# Values estimated by a neural network for possibly hypothetical materials

Compound, Method, Remark, Electron barrier [eV]
Zr(0001) on an AsS2(100) substrate, ML-r2SCAN+rVV10 with HSE06 band edges, this method failed a lab check, 1.06